Machine-learning estimates for possibly hypothetical materials (not first-principles results):

amorphous Sn₃₂Se₂₁S₄₇; ML-r2SCAN+rVV10 (remark: a learned potential made the glass); Young's modulus: 26 GPa
amorphous Zn72Zr28 oxynitride with 41% N; ML-r2SCAN+rVV10 (remark: a learned potential made the glass); Young's modulus: 108 GPa
amorphous B91H9 at 2.281 g/cm³; ML-r2SCAN+rVV10 (remark: a learned potential made the glass); Young's modulus: 326 GPa
amorphous Zr73H18O9 at 2.123 g/cm³; ML-r2SCAN+rVV10 (remark: a learned potential made the glass); Young's modulus: 88 GPa
amorphous Co₆₆W₃₄; ML-r2SCAN (remark: a learned potential made the glass; the modulus is about 15% above a fully relaxed glass's); Young's modulus: 194 GPa
amorphous C83H17 at 2.206 g/cm³; ML-r2SCAN+rVV10 (remark: a learned potential made the glass); Young's modulus: 252 GPa
amorphous Ti53Al24Ta23 oxide; ML-r2SCAN+rVV10 (remark: a learned potential made the glass); Young's modulus: 119 GPa
amorphous In49Si22Zn17Sn12 oxide; ML-r2SCAN+rVV10 (remark: a learned potential made the glass); Young's modulus: 98 GPa